- ordered Ga$_{0.75}$Al$_{0.25}$As in P$\bar{4}$3m, #215, Mg$_{\mathrm{Al}}$ center: ML-DD-RSH-CAM (remark: further charges may be stable) transition level below conduction band (0/-1) 1.69 eV
- Ca$_{2}$(SeO$_{3}$)F$_{2}$ in Pnma, #62: ML-r²SCAN vibrational free energy (50 K) 57.6 meV/atom
- Sc$_{3}$BeCd$_{2}$Ag$_{3}$O$_{9}$ in P2$_{1}$/m, #11: ML-r²SCAN+rVV10 isochoric specific heat at 298 K 0.425 J/(g K)
- GaAlWO$_{6}$ in P4$_{2}$nm, #102: ML-r²SCAN electron polaron binding 215 meV
- RbTa$_{2}$O$_{4}$(AsO$_{4}$) in Pmma, #51: ML-HSE estimated least direct gap 4.70 eV
- AuBr7 in P-1: ML-r²SCAN+rVV10 estimated band gap with spin-orbit coupling 1.02 eV
- TlAgCd2S4 in I-42m: ML-r²SCAN hole mass (in the ab plane) 0.86 m_e
- Rb$_{2}$ThU$_{3}$O$_{12}$ in R$\bar{3}$m, #166: ML-r²SCAN with spin–orbit coupling valence spin splitting coefficient α 0.0000 eV Å